Surrogate-model predictions for real and hypothetical materials (not calculations).

monoclinic NiPdAs4 (No. 14) by ML-hybrid DFT (HSE06) => estimated bandgap energy 0.00 eV
orthorhombic Zn3O(OH)4(101) (No. 62) by ML-DFT (r2SCAN) => ionization energy 5.39 eV
Pd (111) contact to 1L GaSe by ML-r²SCAN+rVV10 with HSE06 band edges (remark: this method failed a lab check) => Schottky barrier Φn 1.23 eV
TiNb2Mo6 (C2/m) by ML-DFT (r2SCAN) => shear modulus 86 GPa
AlAsP (12.5% P)/Zn0.75Mg0.25S0.375Se0.5625Te0.0625 interface on a (001) GaAs substrate by ML-HSE06 + SOC (remark: this method failed a lab check) => VBM of AlAs0.875P0.125 relative to Zn0.75Mg0.25S0.375Se0.5625Te0.0625 0.59 eV
Hf-terminated SrHfO3 (101)/V (110) interface by ML-r²SCAN+rVV10 with HSE06 band edges => Schottky barrier Φn 1.75 eV
tetragonal CuInSe2 (110)/orthorhombic MgSiN2 (010) junction by ML-r²SCAN+rVV10 with HSE06 band edges => VBM of CuInSe2 relative to MgSiN2 1.66 eV
a-Ta0.6Si0.4O2.3/Si interface by ML-r²SCAN with hybrid band edges (remark: a learned potential made the glass; this method failed a lab check) => CBM of Ta0.6Si0.4O2.3 relative to Si 0.91 eV
Ti2CuAu (P4mm) by ML-DFT (r2SCAN) => compression modulus 152 GPa
monoclinic ZnCd2Te2As2Se4 (No. 7) by ML-hybrid DFT (HSE06) => estimated bandgap energy 1.70 eV
Ba2Au3Al (Fmmm) by ML-r²SCAN+rVV10 => shear modulus 13.7 GPa
monoclinic Tl2CuHgBr6(20-1) (No. 12), from the bulk band edges by ML-hybrid DFT (HSE06) => ionization energy 6.95 eV
orthorhombic Li6Cd2ZnSi3Se12 (No. 31), Li vacancy defect (Vac_Li), defect formation energy minimized over growth conditions by ML-r²SCAN+rVV10 with HSE06 band edges (remark: further charges may be stable) => formation energy ΔEf with the Fermi level at the center of the bandgap 0.08 eV
triclinic Li4CaRhN (No. 1) by ML-DFT (r2SCAN) => ρ(300 K) 19.2 μΩ cm
monoclinic Sr11Mn2TeS12 (No. 9) by ML-DFT (r2SCAN) => r2SCAN electronic dielectric constant 4.60
CaZn2(PO4)2 (P-3) by ML-DFT (r2SCAN) => r2SCAN electronic dielectric constant 2.61